Estimated by a model fitted to DFT

θ-Al2O3, nearest-neighbour pair of a single Li atom replacing Al and one S atom in place of a host O atom
functional: ML-estimated HSE06
remark: shallow levels aren't counted
location of ε(+4/+3) above the valence band edge: 0.72 eV

hafnon, HfSiO4, Zr-on-Si substitution next to the Br-on-O substitution
functional: estimated HSE06
remark: shallow levels aren't counted
transition level above valence band (+1/-1): 5.59 eV

4H-SiC, vacancy-assisted F on C sites (with V_C) in the -1 charge state
functional: ML-r2SCAN
long-range migration barrier: 3.7 eV

zinc-blende GaP [F-43m], indium at a gallium site paired with interstitial cobalt
functional: ML-predicted HSE06
binding energy (positive if they attract) (between neutral defects): 0.08 eV

silicon, C at an interstitial site immediately neighbouring a single Cr interstitial
functional: ML-estimated HSE06
binding energy with pair and constituents neutral: 2.21 eV

zinc-blende SiGe, nearest-neighbor pair of a silicon vacancy and sulfur in place of one germanium atom, an ordered alloy
functional: ML-estimated HSE06
remark: shallow levels aren't counted
(-1/-2) level measured from the valence band maximum: 0.92 eV

zinc-blende InP, substitutional N on the P site immediately neighbouring substitutional Zr on the In site
functional: ML-estimated HSE06
Fermi-level-dependent binding energy at the valence band's top: 0.06 eV

rhombohedral LaAlO3 [R-3c], Y at an Al site paired with a F_i interstitial
functional: estimated HSE06
complex binding energy with E_F at the valence band's top: 0.65 eV

monoclinic HfO2 [P21/c], Lu_Hf-V_Hf complex
functional: estimated HSE06
binding energy at E_F = mid-gap: -0.67 eV

c-In2O3, P_O-Ni_i pair
functional: surrogate HSE06
binding energy with the Fermi level at mid-gap: -1.08 eV

monoclinic ZrO2, Re atom at an interstitial site carrying total charge +4
functional: ML-r2SCAN
activation energy for migration: 2.65 eV

zircon, ZrSiO4, nearest-neighbor pair of interstitial Mn and a Cr_i interstitial
functional: ML-HSE06
remark: shallow levels aren't counted
position of the +5/+4 level above the VBM: 1.34 eV

hexagonal GaN, nearest-neighbor pair of a Ga interstitial and O replacing a N atom
functional: estimated HSE06
E_B (neutral): 0.82 eV

beta-Si3N4, complex of an extra H atom between lattice sites and Sn substituting for Si at nearest-neighbour separation
functional: estimated HSE06
binding energy associated with Sn_Si(0) + H_i(+1) → Sn_Si–H_i(+1): 0.1 eV

ZnTe, interstitial Ta atoms [+5], zinc-blende
functional: ML-estimated HSE06
migration barrier: 2.01 eV

molybdenite (MoS2) [P63/mmc], Ge replacing a Mo atom paired with a Mo_S substitution
functional: ML-estimated HSE06
remark: shallow levels aren't counted
transition level above valence band (-1/-2): 1.35 eV